Estimates, from a fitted model

Columns: ML-estimated melting point [K]; ML-estimated bulk modulus [GPa]
Fe2O9W2 | 1500, 150
HoIO | 1800, 41
Eu2Sn17 | 680, 48
K5Ge2AuI16 | 620, 13
BaN4O7Si2 | 890, 43
LuGe2 | 1400, 90
P2Rb2Se6Sn | 810, 17
Mn6Ga2TeSe11 | 1200, 41